ML estimates for known or invented materials:

Crystal  Symmetry  Theory  Remark  Result
amorphous Ta42Ge32P26 oxide  -  ML-r²SCAN with HSE06's shift  a learned potential made the glass; this method failed a lab check  predicted optical band gap (Tauc) 5.02 eV
Ga2PoS4  #87  ML-r²SCAN+rVV10  -  shear modulus 23.3 GPa
eta-Mo4Ni2C (311) surface  -  ML-DFT-r2SCAN  -  E_surf 2.94 J m-2
Ba6Cr2O  P21/c  ML-r²SCAN+rVV10  -  heat of formation -0.44 eV/atom